Machine-learning estimates, not calculations

ML-predicted HSE06 gives a complex of Na on the Zn sublattice and As substituting for O at nearest-neighbour separation in InGaZnO4 [P2/m] (an ordered alloy) an association energy for As_O(+1) + Na_Zn(-1) → As_O–Na_Zn(0) of 0.66 eV.
surrogate HSE06 predicts that Be at an interstitial site immediately neighbouring S occupying one O site in monoclinic Ga2O3 (remark: shallow levels aren't counted) has a transition level above valence band (+2/0) of 4.01 eV.
estimated HSE06 predicts that yttrium replacing an aluminum atom beside tin substituting for aluminum in wurtzite AlN (remark: shallow levels aren't counted) has a transition level above valence band (+1/-1) of 4.37 eV.
estimated HSE06 gives Ca on Zr's site next to S on O's site in HfZrO4 [Pc] (an ordered alloy) a pair binding energy at total charge +4 of 2.81 eV.
ML-HSE06 predicts that interstitial Mn beside an extra, interstitial Li atom in zinc-blende GaAs has a binding energy of the neutral pair of 0.22 eV.
ML-estimated HSE06 gives Hf substituting for Al with Be on the Al sublattice as its nearest neighbour in θ-Al2O3 (remark: shallow levels aren't counted) a transition level above valence band (-1/-2) of 6.22 eV.
estimated HSE06 predicts that Sn replacing a C atom beside a P atom occupying a Si site in 3C-SiC (remark: shallow levels aren't counted) has a transition level for +2/+1 relative to the VBM of 0.14 eV.
estimated HSE06 predicts that a nearest-neighbor pair of an extra, interstitial Fe atom and Mn replacing a Ga atom in hexagonal GaN (remark: shallow levels aren't counted) has a ε(+1/0) − E_V of 1.36 eV.